Crystal & Symmetry & Theory & Predicted band-gap energy [eV] \\
\hline
triclinic MgBe$_{5}$ZnTe$_{5}$Se$_{2}$ & P1 & ML-HSE06 & 3.0 \\
rhombohedral La$_{3}$SiNCl$_{2}$ & R3m & ML-HSE06 & 0.4 \\